Estimates for ideal, clean interfaces

1. orthorhombic CrB4 (001)/cubic AlP (110) junction: ML-r²SCAN+rVV10 (remark: this method failed a lab check: work of separation) work of interfacial separation 2.12 J/m2
2. I4/mmm Ba2HfS4(001) on Fm-3m RbF(100): ML-r²SCAN+rVV10 work of interfacial separation 0.36 J/m2
3. P63/mmc Ti2AlC(0001) on Fm-3m La(111): ML-r²SCAN+rVV10 work of interfacial separation 2.73 J/m2
4. Pnnm NiSb2(101) on Pm-3m NdCd(111): ML-r²SCAN+rVV10 work of interfacial separation 2.21 J/m2
5. cubic HfW2 (111)/cubic Cu (111) junction: ML-r²SCAN+rVV10 work of interfacial separation 4.21 J/m2
6. Re (0001) coating on N-terminated Ta2N (11−21): ML-r²SCAN+rVV10 (remark: this method has passed no lab check, and failed one on pairs that react) work of separation (WoS) 3.58 J/m2
7. Rh (001) coating on LaPO4 (001): ML-r²SCAN+rVV10 (remark: this method failed a lab check: a work of adhesion's change between two substrates) work of separation (WoS) 1.02 J/m2
8. orthorhombic NiGe (001)/cubic Mo3Ge (100) junction: ML-r²SCAN+rVV10 work of interfacial separation 3.49 J/m2
9. I4/m Hf5Te4(110) on Pnma LaRhO3(001): ML-r²SCAN+rVV10 (remark: this method failed a lab check: work of separation) work of interfacial separation 2.09 J/m2
10. Re (0001) coating on β-gallia-type Ga2O3 (100): ML-r²SCAN+rVV10 (remark: this method failed a lab check: a work of adhesion's change between two substrates) work of separation (WoS) 1.1 J/m2
11. tetragonal HfSiS (001)/orthorhombic Y3TaO7 (010) junction: ML-r²SCAN+rVV10 (remark: this method failed a lab check: work of separation) work of interfacial separation 0.85 J/m2
12. Pm-3m ThRh3(111) on P63/mmc ZrNi3(10-10): ML-r²SCAN+rVV10 work of interfacial separation 4.1 J/m2
13. cubic BaNbO3 (111)/GaSe (0001) [P-6m2] junction: ML-r²SCAN+rVV10 (remark: this method failed a lab check: work of separation) work of interfacial separation 0.89 J/m2
14. cubic CoAl (111)/tetragonal CuPN2 (100) junction: ML-r²SCAN+rVV10 (remark: this method failed a lab check: work of separation) work of interfacial separation 3.39 J/m2
15. cubic V3Ge (111)/cubic Li2O (111) junction: ML-r²SCAN+rVV10 (remark: this method failed a lab check: work of separation) work of interfacial separation 1.7 J/m2
16. tetragonal BaNb4O6 (001)/hexagonal Sc2O2S (0001) junction: ML-r²SCAN+rVV10 (remark: this method failed a lab check: work of separation) work of interfacial separation 1.27 J/m2
17. I4/mcm CuAl2(211) on P-6m2 GaSe(0001): ML-r²SCAN+rVV10 (remark: this method failed a lab check: work of separation) work of interfacial separation 0.43 J/m2
18. orthorhombic Ba3P4 (010)/cubic Ge (110) junction: ML-r²SCAN+rVV10 work of interfacial separation 1.18 J/m2
19. cubic Ag (111)/tetragonal Ba2SnO4 (001) junction: ML-r²SCAN+rVV10 (remark: this method failed a lab check: work of separation) work of interfacial separation 0.56 J/m2
20. cubic TbZn (100)/rhombohedral KPrO2 (10-14) junction: ML-r²SCAN+rVV10 (remark: this method failed a lab check: work of separation) work of interfacial separation 1.09 J/m2
21. tetragonal NbGa3 (101)/hexagonal Tm (10-10) junction: ML-r²SCAN+rVV10 work of interfacial separation 3.13 J/m2
22. Pm-3m Ti3AlN(100) on P63mc KSnAs(10-10): ML-r²SCAN+rVV10 (remark: this method failed a lab check: work of separation) work of interfacial separation 1.52 J/m2
23. hexagonal ThIr5 (10-10)/orthorhombic CuTe (001) junction: ML-r²SCAN+rVV10 work of interfacial separation 1.99 J/m2
24. CuPd (110) coating on graphite-type C (0001): ML-r²SCAN+rVV10 (remark: this method failed its lab check) work of separation (WoS) 0.54 J/m2
25. TiN(001) on W5Si3(101) (W5Si3 structure): ML-r²SCAN+rVV10 (remark: this method has passed no lab check, and failed one on pairs that react) work of separation (WoS) 2.85 J/m2
26. cubic Nb3Au (100)/tetragonal Ca4Bi2O (001) junction: ML-r²SCAN+rVV10 (remark: this method failed a lab check: work of separation) work of interfacial separation 1.39 J/m2
27. Fm-3m ZrN(100) on P3121 IrGe4(0001): ML-r²SCAN+rVV10 work of interfacial separation 2.03 J/m2
28. cubic TaC (100)/hexagonal Mg (0001) junction: ML-r²SCAN+rVV10 work of interfacial separation 1.45 J/m2
29. Al (001) coating on La2SiO5 (−101): ML-r²SCAN+rVV10 (remark: this method failed a lab check: a work of adhesion's change between two substrates) work of separation (WoS) 0.94 J/m2
30. tetragonal TiAl (101)/cubic CuAu3 (111) junction: ML-r²SCAN+rVV10 work of interfacial separation 3.53 J/m2
31. cubic VTc (110)/cubic AlAs (110) junction: ML-r²SCAN+rVV10 (remark: this method failed a lab check: work of separation) work of interfacial separation 2.59 J/m2
32. cubic LuPd (100)/cubic Ir (111) junction: ML-r²SCAN+rVV10 work of interfacial separation 5.03 J/m2